Q: What does ML-r²SCAN+rVV10 give for monolayer SnS2 on As(0001)?
A: The unrelaxed work of adhesion is 0.30 J/m².

Q: What does ML-r²SCAN+rVV10 give for the NbN(100)/Bi₂Te₃ monolayer contact?
A: The unrelaxed work of adhesion is 1.02 J/m².

Q: What does ML-r²SCAN+rVV10 give for monolayer phosphorene on 1T-TaSe2?
A: The unrelaxed work of adhesion is 0.30 J/m².

Q: What does ML-r²SCAN+rVV10 give for the VS₂/WS₂ monolayer contact?
A: The unrelaxed work of adhesion is 0.32 J/m².

Q: What does ML-r²SCAN+rVV10 give for monolayer PtS2 on Ta(111)?
A: The unrelaxed work of adhesion is 6.67 J/m².

Task: estimate the ML-r²SCAN+rVV10 result for the Ni(110)/ZrNCl monolayer contact.
Answer: unrelaxed work of adhesion 0.72 J/m²

Task: estimate the ML-r²SCAN+rVV10 result for the Pd(110)/WSSe monolayer (S side down) contact.
Answer: unrelaxed work of adhesion 1.51 J/m²

Q: What does ML-r²SCAN+rVV10 give for monolayer SnS on NbSe2?
A: The unrelaxed work of adhesion is 0.40 J/m².

Q: What does ML-r²SCAN+rVV10 give for the Rh(100)/MoS₂ monolayer contact?
A: The unrelaxed work of adhesion is 1.91 J/m².

Q: What does ML-r²SCAN+rVV10 give for the TaC(100)/WSSe monolayer (S side down) contact?
A: The unrelaxed work of adhesion is 0.67 J/m².

Task: estimate the ML-r²SCAN+rVV10 result for monolayer GeSe on Ag(110).
Answer: unrelaxed work of adhesion 0.97 J/m²

Task: estimate the ML-r²SCAN+rVV10 result for the Re(0001)/ZrNCl monolayer contact.
Answer: unrelaxed work of adhesion 0.45 J/m²